These calculated values have been blurred a little, so none is exact

crystal  symmetry  case  functional  remark  result
3C-silicon carbide  F-43m  boron-vacancy pair (B_Si–V_Si)  approximate DFT-HSE06  B_Si–v_Si(0) can rearrange into a lower defect; B_Si–v_Si can rearrange into a lower defect; v_Si can rearrange into a lower defect  binding energy E_b for neutral pair from neutral constituents (isolated defects minus complex) 0.65 eV
ferroelectric orthorhombic hafnia  -  carbon-lanthanum pair (C_O–La_Hf)  approximate DFT-HSE06  -  binding energy E_b for C_O (q = +2) + La_Hf (q = -1) → (C_O–La_Hf) (q = +1) (isolated defects minus complex) 0.93 eV